Surrogate-model predictions

crystal; space group; case; method; remark; result
4H-SiC; P63mc; Si on C's site next to a vacancy of Si; estimated HSE06; shallow levels aren't counted; transition level above valence band (+3/+2) 0.02 eV
HfO2; Pca21; interstitial Cr next to interstitial Cr; ML-HSE06; -; binding energy (positive if they attract) (Cr_i(0) + Cr_i(+1) → Cr_i–Cr_i(+1)) 0.7 eV